Surrogate-model predictions

Calculations on P63/mmc Dy(10-10) on Fm-3m Na2S(111) with ML-estimated r²SCAN+rVV10 (remark: this method failed a lab check: work of separation) yield a work per unit area to separate the interface into two free surfaces of 0.66 J m⁻².
With ML-estimated r²SCAN+rVV10, we obtain for Fm-3m HoTe(100) on I41/a ZrGeO4(001) (remark: this method failed a lab check: work of separation) a work per unit area to separate the interface into two free surfaces of 1.09 J m⁻².
Calculations on a film of Rh₂P(110) on Ta₂B(001) with ML-estimated r²SCAN+rVV10 yield a work per unit area to separate the interface into two free surfaces of 4.49 J m⁻².
With ML-estimated r²SCAN+rVV10, we obtain for I4/mcm Ta2Ni(110) on I-42d SiO2(101) (remark: this method failed a lab check: work of separation) a work per unit area to separate the interface into two free surfaces of 3.25 J m⁻².
With ML-estimated r²SCAN+rVV10, we obtain for a film of NbSe₂(0001) on SrUO₄(011̄2) (remark: this method failed a lab check: work of separation) a work per unit area to separate the interface into two free surfaces of 0.37 J m⁻².
Calculations on a film of ZrSi(001) on Ti₃AlN(111) with ML-estimated r²SCAN+rVV10 yield a work per unit area to separate the interface into two free surfaces of 3.42 J m⁻².